Estimated by a model fitted to DFT

Compound  Method  Work of separation [J/m^2]
P63/mmc Co(10-10) on I4/m Ti4O5(100)  ML-estimated r2SCAN+rVV10  3.5
PtGe(001) [Pnma]/CoPt(001) [P4/mmm] interface  ML-estimated r2SCAN+rVV10  3.1